{"formula": "Ba2SrO3", "sg": "P-3m1", "case": "point defect Sr_i", "xc": "ML-r²SCAN with HSE06 band edges", "remark": "further charges may be stable", "transition level below conduction band (+1/0) [eV]": 0.00}
{"formula": "ScWN3", "sg": "R3c", "case": "interstitial H", "xc": "ML-r²SCAN with HSE06 band edges", "remark": "further charges may be stable", "transition level below conduction band (+1/0) [eV]": 0.00}
{"formula": "InRuO4", "sg": "P21212", "case": "interstitial H", "xc": "ML-DD-RSH-CAM", "remark": "further charges may be stable", "transition level below conduction band (+1/0) [eV]": 0.42}
{"formula": "ZrHf7O16", "sg": "P-1", "case": "point defect Nb_Hf", "xc": "ML-DFT-HSE06", "remark": "further charges may be stable", "transition level below conduction band (+1/0) [eV]": 2.05}
{"formula": "Si", "sg": "Fd-3m", "case": "interstitial H", "xc": "ML-r²SCAN with HSE06 band edges", "remark": "further charges may be stable", "transition level below conduction band (+1/0) [eV]": 0.37}
{"formula": "NbO2", "sg": "I41/a", "case": "F on O's site", "xc": "ML-r²SCAN with HSE06 band edges", "remark": "further charges may be stable", "transition level below conduction band (+1/0) [eV]": 0.09}
{"formula": "MoSe2", "sg": "R3m", "case": "Re on Mo's site", "xc": "ML-r²SCAN+rVV10 with HSE06 band edges", "remark": "further charges may be stable", "transition level below conduction band (+1/0) [eV]": 0.33}
{"formula": "BaMg3TiN4", "sg": "I41/a", "case": "N vacancy", "xc": "ML-DD-RSH-CAM", "remark": "further charges may be stable", "transition level below conduction band (+1/0) [eV]": 1.06}
{"formula": "SnCo7Ti2Sc7O26", "sg": "Pna21", "case": "vanadium incorporated on the Co sublattice", "xc": "ML-r²SCAN with HSE06 band edges", "remark": "further charges may be stable", "transition level below conduction band (+1/0) [eV]": 0.95}
{"formula": "CuNaS2", "sg": "Cccm", "case": "point defect H_i", "xc": "ML-DFT-HSE06", "remark": "further charges may be stable", "transition level below conduction band (+1/0) [eV]": 0.57}
{"formula": "GeC (germanium carbide)", "sg": "R3m", "case": "point defect N_C", "xc": "ML-DFT-HSE06", "remark": "further charges may be stable", "transition level below conduction band (+1/0) [eV]": 0.02}
{"formula": "RuBiS", "sg": "P21/c", "case": "point defect H_i", "xc": "ML-r²SCAN with HSE06 band edges", "remark": "further charges may be stable", "transition level below conduction band (+1/0) [eV]": 0.01}
{"formula": "MgSr4S5", "sg": "R3m", "case": "interstitial S", "xc": "ML-r²SCAN+rVV10 with HSE06 band edges", "remark": "further charges may be stable", "transition level below conduction band (+1/0) [eV]": 3.08}
{"formula": "ZnSnP2 (zinc tin diphosphide)", "sg": "I-42d", "case": "point defect Gd_Zn", "xc": "ML-DFT-HSE06", "remark": "further charges may be stable; 4f levels left out", "transition level below conduction band (+1/0) [eV]": 0.03}
{"formula": "ZrHf3S8", "sg": "R-3m", "case": "point defect F_S", "xc": "ML-r²SCAN+rVV10 with HSE06 band edges", "remark": "further charges may be stable", "transition level below conduction band (+1/0) [eV]": 0.01}
{"formula": "InPS4", "sg": "I-4", "case": "point defect O_P", "xc": "ML-DD-RSH-CAM", "remark": "further charges may be stable", "transition level below conduction band (+1/0) [eV]": 2.37}
{"formula": "InAsS4", "sg": "I-4", "case": "point defect Mo_As", "xc": "ML-r²SCAN+rVV10 with HSE06 band edges", "remark": "further charges may be stable", "transition level below conduction band (+1/0) [eV]": 1.61}
{"formula": "LiP", "sg": "P212121", "case": "S on P's site", "xc": "ML-r²SCAN with HSE06 band edges", "remark": "further charges may be stable", "transition level below conduction band (+1/0) [eV]": 0.78}
{"formula": "Be2GeSiP4", "sg": "I-4", "case": "point defect Al_Be", "xc": "ML-r²SCAN with HSE06 band edges", "remark": "further charges may be stable", "transition level below conduction band (+1/0) [eV]": 0.07}
{"formula": "C13H17NO3S3", "sg": "P-1", "case": "F on O's site", "xc": "ML-DFT-HSE06", "remark": "further charges may be stable", "transition level below conduction band (+1/0) [eV]": 2.81}
{"formula": "Zn4TeSe3", "sg": "R3m", "case": "point defect Tm_Zn", "xc": "ML-r²SCAN+rVV10 with HSE06 band edges", "remark": "further charges may be stable; 4f levels left out", "transition level below conduction band (+1/0) [eV]": 0.01}
{"formula": "AgInTe2", "sg": "I-42d", "case": "Ge on In's site", "xc": "ML-DD-RSH-CAM", "remark": "further charges may be stable", "transition level below conduction band (+1/0) [eV]": 0.29}
{"formula": "BiIrS", "sg": "P213", "case": "Br on S's site", "xc": "ML-r²SCAN with HSE06 band edges", "remark": "further charges may be stable", "transition level below conduction band (+1/0) [eV]": 0.00}
{"formula": "GaInN2", "sg": "Pmc21", "case": "point defect O_N", "xc": "ML-r²SCAN with HSE06 band edges", "remark": "further charges may be stable", "transition level below conduction band (+1/0) [eV]": 0.01}